Learned estimates of DFT results for real and hypothetical materials:

junction between GaAs0.625P0.125Sb0.25 and In0.0625Al0.9375As0.6875P0.3125, pseudomorphic on GaAs(110)
functional: ML-HSE06 with spin–orbit coupling
remark: this method failed a lab check
conduction-band offset (In0.0625Al0.9375As0.6875P0.3125 minus GaAs0.625P0.125Sb0.25): -0.10 eV

InAs/In0.6875Al0.25Ga0.0625As0.6875Sb0.3125 on In0.125Al0.875Sb(001)
functional: ML-HSE06 with spin–orbit coupling
remark: this method failed a lab check
conduction-band offset (In0.6875Al0.25Ga0.0625As0.6875Sb0.3125 minus InAs): 0.42 eV

junction between GaP1−xSbx (x = 0.25) and AlP, pseudomorphic on In0.25Ga0.75As(110)
functional: ML-HSE06 with spin–orbit coupling
remark: this method failed a lab check
conduction-band offset (AlP minus GaP0.75Sb0.25): -0.26 eV

junction between In0.25Al0.5Ga0.25N and InxGa1−xN (x = 0.0625), pseudomorphic on AlN(0001)
functional: ML-HSE06 with spin–orbit coupling
remark: this method failed a lab check
conduction-band offset (In0.0625Ga0.9375N minus In0.25Al0.5Ga0.25N): 0.05 eV

junction between AlN and In0.3125Al0.25Ga0.4375N, pseudomorphic on GaN(10−10)
functional: ML-HSE06 with spin–orbit coupling
remark: this method failed a lab check
conduction-band offset (In0.3125Al0.25Ga0.4375N minus AlN): -1.58 eV

junction between ZnxMg1−xTe (x = 0.8125) and MgSe1−xTex (x = 0.375), pseudomorphic on ZnTe(001)
functional: ML-HSE06 with spin–orbit coupling
remark: this method failed a lab check
conduction-band offset (MgSe0.625Te0.375 minus Zn0.8125Mg0.1875Te): -0.17 eV

junction between MgS1−xSex (x = 0.125) and InxGa1−xP (x = 0.5), pseudomorphic on Al0.25Ga0.75P(110)
functional: ML-HSE06 with spin–orbit coupling
remark: this method failed a lab check
conduction-band offset (In0.5Ga0.5P minus MgS0.875Se0.125): -0.29 eV

Al0.125Ga0.875As/In0.625Al0.3125Ga0.0625As0.1875P0.8125 on GaAs(001)
functional: ML-HSE06 with spin–orbit coupling
remark: this method failed a lab check
conduction-band offset (In0.625Al0.3125Ga0.0625As0.1875P0.8125 minus Al0.125Ga0.875As): 0.13 eV

junction between Si and AlxGa1−xAs (x = 0.9375), pseudomorphic on Ge(110)
functional: ML-HSE06 with spin–orbit coupling
remark: this method failed a lab check
conduction-band offset (Al0.9375Ga0.0625As minus Si): 0.47 eV

Zn0.375Cd0.625Se/In0.6875Ga0.3125P0.5625Sb0.4375 on InP(001)
functional: ML-HSE06 with spin–orbit coupling
remark: this method failed a lab check
conduction-band offset (In0.6875Ga0.3125P0.5625Sb0.4375 minus Zn0.375Cd0.625Se): 0.23 eV

junction between ZnxCd1−xSe (x = 0.3125) and In0.5625Ga0.4375As0.375Sb0.625, pseudomorphic on InAs(001)
functional: ML-HSE06 with spin–orbit coupling
remark: this method failed a lab check
conduction-band offset (In0.5625Ga0.4375As0.375Sb0.625 minus Zn0.3125Cd0.6875Se): 0.04 eV

junction between Si1−xGex (x = 0.03125) and GaAs1−xSbx (x = 0.6875), pseudomorphic on InP(110)
functional: ML-HSE06 with spin–orbit coupling
remark: this method failed a lab check
conduction-band offset (GaAs0.3125Sb0.6875 minus Si0.96875Ge0.03125): 0.68 eV

junction between HgxMg1−xSe (x = 0.25) and In0.5Ga0.5As0.9375Sb0.0625, pseudomorphic on InAs0.375P0.625(001)
functional: ML-HSE06 with spin–orbit coupling
remark: this method failed a lab check
conduction-band offset (In0.5Ga0.5As0.9375Sb0.0625 minus Hg0.25Mg0.75Se): -0.46 eV

junction between InxGa1−xAs (x = 0.25) and In0.4375Al0.5625As0.4375P0.5625, pseudomorphic on AlAs0.375Sb0.625(001)
functional: ML-HSE06 with spin–orbit coupling
remark: this method failed a lab check
conduction-band offset (In0.4375Al0.5625As0.4375P0.5625 minus In0.25Ga0.75As): 0.69 eV

junction between InxGa1−xP (x = 0.4375) and AlAs1−xPx (x = 0.0625), pseudomorphic on InAs(001)
functional: ML-HSE06 with spin–orbit coupling
remark: this method failed a lab check
conduction-band offset (AlAs0.9375P0.0625 minus In0.4375Ga0.5625P): 0.24 eV

junction between ZnS and Hg0.5Cd0.375Mg0.125S0.5625Te0.4375, pseudomorphic on GaAs(001)
functional: ML-HSE06 with spin–orbit coupling
remark: this method failed a lab check
conduction-band offset (Hg0.5Cd0.375Mg0.125S0.5625Te0.4375 minus ZnS): -1.14 eV

Hg0.25Cd0.6875Mg0.0625Te/InSb on In0.625Al0.375Sb(001)
functional: ML-HSE06 with spin–orbit coupling
remark: this method failed a lab check
conduction-band offset (InSb minus Hg0.25Cd0.6875Mg0.0625Te): -0.19 eV

junction between In0.5Ga0.5As0.9375Sb0.0625 and AlxGa1−xSb (x = 0.1875), pseudomorphic on InAs(001)
functional: ML-HSE06 with spin–orbit coupling
remark: this method failed a lab check
conduction-band offset (Al0.1875Ga0.8125Sb minus In0.5Ga0.5As0.9375Sb0.0625): 0.97 eV

junction between In0.125Al0.1875Ga0.6875As and GaAs1−xSbx (x = 0.0625), pseudomorphic on Ge(110)
functional: ML-HSE06 with spin–orbit coupling
remark: this method failed a lab check
conduction-band offset (GaAs0.9375Sb0.0625 minus In0.125Al0.1875Ga0.6875As): -0.10 eV

In0.25Al0.75P/Al0.4375Ga0.5625As on GaAs(001)
functional: ML-HSE06 with spin–orbit coupling
remark: this method failed a lab check
conduction-band offset (Al0.4375Ga0.5625As minus In0.25Al0.75P): 0.46 eV

junction between ZnSe1−xTex (x = 0.4375) and InxAl1−xAs (x = 0.625), pseudomorphic on InP0.4375Sb0.5625(001)
functional: ML-HSE06 with spin–orbit coupling
remark: this method failed a lab check
conduction-band offset (In0.625Al0.375As minus ZnSe0.5625Te0.4375): -0.47 eV

MgTe/MgS on Zn0.1875Cd0.8125Te(001)
functional: ML-HSE06 with spin–orbit coupling
remark: this method failed a lab check
conduction-band offset (MgS minus MgTe): -0.62 eV

junction between AlSb and ZnxCd1−xSe (x = 0.0625), pseudomorphic on InAs(110)
functional: ML-HSE06 with spin–orbit coupling
remark: this method failed a lab check
conduction-band offset (Zn0.0625Cd0.9375Se minus AlSb): -1.22 eV

junction between InAs1−xSbx (x = 0.0625) and InxGa1−xAs (x = 0.75), pseudomorphic on GaAs0.1875Sb0.8125(001)
functional: ML-HSE06 with spin–orbit coupling
remark: this method failed a lab check
conduction-band offset (In0.75Ga0.25As minus InAs0.9375Sb0.0625): 0.03 eV